{"compound": "Ca2Be3SiB2O10", "space_group": "Cm", "method": "ML-r²SCAN+rVV10, quasi-harmonic to first order", "mean linear thermal expansion coefficient at room temperature from r2SCAN [ppm/°C]": 7}
{"compound": "tetragonal Y4ZrZn2InFeCo", "space_group": "I4/mmm", "method": "ML-r²SCAN, quasi-harmonic to first order", "mean linear thermal expansion coefficient at room temperature from r2SCAN [ppm/°C]": 11}
{"compound": "orthorhombic Ca2ZnSi3 (calcium zinc silicide)", "space_group": "Imm2", "method": "ML-r2SCAN", "direction-averaged coefficient of linear thermal expansion (CLTE) at room temperature [ppm/°C]": 14}
{"compound": "orthorhombic zinc cobaltite", "space_group": "Pnma", "method": "ML-r²SCAN, quasi-harmonic to first order", "mean linear thermal expansion coefficient at room temperature from r2SCAN [ppm/°C]": 6}
{"compound": "tetragonal Ti4Ni8Au3 intermetallic", "space_group": "I4/mmm", "method": "ML-r²SCAN, quasi-harmonic to first order", "mean linear thermal expansion coefficient at room temperature from r2SCAN [ppm/°C]": 11}
{"compound": "monoclinic Ca2La10CoO18 (calcium lanthanum cobalt oxide)", "space_group": "C2/c", "method": "ML-r²SCAN, quasi-harmonic to first order", "mean linear thermal expansion coefficient at room temperature from r2SCAN [ppm/°C]": 10}
{"compound": "rhombohedral Ti2Al4C5 (titanium aluminum carbide)", "space_group": "R-3m", "method": "ML-r2SCAN", "direction-averaged coefficient of linear thermal expansion (CLTE) at room temperature [ppm/°C]": 7}
{"compound": "Hf2Hg2B3Sb6C2", "space_group": "I4mm", "method": "ML-r²SCAN, quasi-harmonic to first order", "mean linear thermal expansion coefficient at room temperature from r2SCAN [ppm/°C]": 10}
{"compound": "tetragonal La2Sc2FeNiSb8", "space_group": "P-4m2", "method": "ML-r²SCAN+rVV10, quasi-harmonic to first order", "mean linear thermal expansion coefficient at room temperature from r2SCAN [ppm/°C]": 12}
{"compound": "trigonal Ta3AuC2 (tantalum gold carbide)", "space_group": "P-3m1", "method": "ML-r²SCAN, quasi-harmonic to first order", "mean linear thermal expansion coefficient at room temperature from r2SCAN [ppm/°C]": 7}
{"compound": "orthorhombic LiCoB4 (lithium cobalt boride)", "space_group": "Pbam", "method": "ML-r²SCAN, quasi-harmonic to first order", "mean linear thermal expansion coefficient at room temperature from r2SCAN [ppm/°C]": 10}
{"compound": "V2AlN", "space_group": "P63/mmc", "method": "ML-r²SCAN, quasi-harmonic to first order", "mean linear thermal expansion coefficient at room temperature from r2SCAN [ppm/°C]": 8}